# Properties predicted by machine learning for known or invented materials (not calculations)

Task: estimate the ML-r²SCAN result for intermetallic Rh3SnBi2 (Cmcm).
Answer: Drude plasma energy ħΩ_p 4.6 eV

Task: estimate the ML-r²SCAN result for intermetallic ZnCu4Sn3Pd4 (C2/m).
Answer: Drude plasma energy ħΩ_p 6.1 eV

Q: What does ML-r²SCAN give for SrSiSnPd5 (Immm)?
A: The Drude plasma energy ħΩ_p is 4.0 eV.

Q: What does ML-r²SCAN give for intermetallic Hf2ZrTi3Mn18 (F-43m)?
A: The Drude plasma energy ħΩ_p is 1.3 eV.

Q: What does ML-r²SCAN give for intermetallic YHf2Ir2 (I4/mmm)?
A: The Drude plasma energy ħΩ_p is 3.6 eV.

Task: estimate the ML-r²SCAN result for Lu8I (P-62m).
Answer: Drude plasma energy ħΩ_p 2.0 eV

Task: estimate the ML-r²SCAN result for intermetallic Be10Fe2Ir5W3 (Fm-3m).
Answer: Drude plasma energy ħΩ_p 3.8 eV

Q: What does ML-r²SCAN give for HfBe4Al2SiOs4 (Cmmm)?
A: The Drude plasma energy ħΩ_p is 3.9 eV.

Task: estimate the ML-r²SCAN result for Sc18MnZn12Ni3 (P1).
Answer: Drude plasma energy ħΩ_p 2.1 eV

Task: estimate the ML-r2SCAN+rVV10 result for La8SiBi5 (I-4).
Answer: Drude plasma energy ħΩ_p 1.4 eV

Q: What does ML-r²SCAN give for intermetallic Zn5Cu (P4/mmm)?
A: The Drude plasma energy ħΩ_p is 9.3 eV.

Q: What does ML-r²SCAN give for intermetallic Ag5AlSn (Pc)?
A: The intraband plasma energy at the r2SCAN level is 5.9 eV.

Task: estimate the ML-r2SCAN+rVV10 result for intermetallic Ba6Zn2Bi6Pt (C2/m).
Answer: Drude plasma energy ħΩ_p 0.9 eV

Task: estimate the ML-r²SCAN result for TiTaGeC (P63mc).
Answer: Drude plasma energy ħΩ_p 5.0 eV

Task: estimate the ML-r2SCAN+rVV10 result for the hafnium niobium indium silicide HfNb3In5Si3 (C2/m).
Answer: Drude plasma energy ħΩ_p 3.2 eV

Q: What does ML-r²SCAN give for intermetallic La5Cu15Ag4Ir6 (Cmmm)?
A: The Drude plasma energy ħΩ_p is 2.9 eV.

Task: estimate the ML-r²SCAN result for intermetallic SrPd8Pt2 (C2/m).
Answer: Drude plasma energy ħΩ_p 3.3 eV

Q: What does ML-r²SCAN give for InV6Se8 (P-6)?
A: The intraband plasma energy at the r2SCAN level is 0.8 eV.

Q: What does ML-r²SCAN give for Co4Mn3Ge (R-3m)?
A: The Drude plasma energy ħΩ_p is 2.9 eV.

Task: estimate the ML-r²SCAN result for the yttrium scandium hydride Y10Sc3H3 (R3).
Answer: Drude plasma energy ħΩ_p 1.1 eV

Q: What does ML-r²SCAN give for Al6Co2Zn (Immm)?
A: The Drude plasma energy ħΩ_p is 3.3 eV.

Task: estimate the ML-r²SCAN result for Ge8Pd6PtAu2 (R3m).
Answer: Drude plasma energy ħΩ_p 5.0 eV

Task: estimate the ML-r2SCAN+rVV10 result for intermetallic Ba4Sr2Pt3Au (P-4m2).
Answer: Drude plasma energy ħΩ_p 2.6 eV

Q: What does ML-r²SCAN give for Mg2In6Ni3SbPd20 (I-4m2)?
A: The Drude plasma energy ħΩ_p is 3.2 eV.

Q: What does ML-r2SCAN+rVV10 give for CrTa2Te6 (P-1)?
A: The Drude plasma energy ħΩ_p is 1.6 eV.

Q: What does ML-r²SCAN give for intermetallic Sc2PtAu (Amm2)?
A: The Drude plasma energy ħΩ_p is 4.3 eV.

Task: estimate the ML-r²SCAN result for Dy3Sn5Te4Se5 (Imm2).
Answer: intraband plasma energy at the r2SCAN level 2.3 eV

Q: What does ML-r2SCAN+rVV10 give for La18Tl3Te16S8 (P6_3mc)?
A: The Drude plasma energy ħΩ_p is 1.1 eV.

Task: estimate the ML-r²SCAN result for the tantalum antimonide TaSb (Cccm).
Answer: Drude plasma energy ħΩ_p 2.7 eV

Q: What does ML-r²SCAN give for Y6Mg23Sb (Fm-3m)?
A: The Drude plasma energy ħΩ_p is 2.3 eV.

Q: What does ML-r²SCAN give for CaPd9Sb2 (P4/mmm)?
A: The Drude plasma energy ħΩ_p is 2.7 eV.

Q: What does ML-r²SCAN give for the calcium gold zinc arsenide Ca3Au2Zn2As4 (P-3m1)?
A: The Drude plasma energy ħΩ_p is 1.0 eV.